# Properties predicted by machine learning for known or invented materials (not simulated directly)

Within ML-r²SCAN+rVV10, Ni(111) on PbF$_{2}$(110) (remark: this method failed a lab check) is found to have a work of adhesion (at most twice the metal's surface energy) of 0.7 J/m².

Within ML-r²SCAN+rVV10, Zn(0001) on CaF2(111) (fluorite structure) (remark: this method failed a lab check) is found to have a work of adhesion (at most twice the metal's surface energy) of 0.33 J/m².

Cr(110) on rutile-type GeO$_{2}$(100) was studied in ML-r²SCAN+rVV10 (remark: this method failed a lab check), where its work of adhesion (at most twice the metal's surface energy) equals 2.5 J/m².

Within ML-r²SCAN+rVV10, Sn(100) on PtCoO$_{2}$(01$\bar{1}$2) (remark: this method failed a lab check) is found to have a work of adhesion (at most twice the metal's surface energy) of 1.2 J/m².

Within ML-r²SCAN+rVV10, CoAl(110) on Sc-ended ScB2(11−21) (aluminium diboride structure) (remark: this method failed a lab check) is found to have a work of adhesion (at most twice the metal's surface energy) of 2.5 J/m².

Ni(001) on CaWO$_{4}$(001) was studied in ML-r²SCAN+rVV10 (remark: this method failed a lab check), where its work of adhesion (at most twice the metal's surface energy) equals 1.1 J/m².

K(110) on Mo$_{2}$C(111) was studied in ML-r²SCAN+rVV10 (remark: this method failed a lab check), where its work of adhesion (at most twice the metal's surface energy) equals 0.27 J/m².

Ag(111) on CeO$_{2}$(111) was studied in ML-r²SCAN+rVV10 (remark: this method failed a lab check), where its work of adhesion (at most twice the metal's surface energy) equals 0.8 J/m².

Ni(111) on Ta$_{2}$C(01$\bar{1}$1) was studied in ML-r²SCAN+rVV10 (remark: this method failed a lab check), where its work of adhesion (at most twice the metal's surface energy) equals 4.3 J/m².

Pt(001) on MgTiO$_{3}$(0001) was studied in ML-r²SCAN+rVV10 (remark: this method failed a lab check), where its work of adhesion (at most twice the metal's surface energy) equals 1.0 J/m².

Co(0001) on Y-ended YB$_{2}$(11$\bar{2}$1) was studied in ML-r²SCAN+rVV10 (remark: this method failed a lab check), where its work of adhesion (at most twice the metal's surface energy) equals 2.9 J/m².

Within ML-r²SCAN+rVV10, TiAl(101) on B2O3(01−11) (trigonal boria structure) (remark: this method failed a lab check) is found to have a work of adhesion (at most twice the metal's surface energy) of 0.6 J/m².